an ML model of the study of a defect (r2SCAN+rVV10, against HSE06's band edges) gives N_{Te} in K₆CdTe₄ (space group P6₃mc, no. 186) (remark: further charges may be stable) a defect's formation energy in mid-gap, under the growth that favours it of 3.6 eV.